Machine-learning estimates for known or invented materials (not calculations).

When the (111) surface of Be₂P₂O₇ (space group P2/c) (from the bulk band edges) is calculated with ML-HSE06, the ionisation energy is 9.73 eV.